## In5MgHf4 (P4/mmm)
ML-r2SCAN meta-GGA results
lowest plasma frequency: 2.95 eV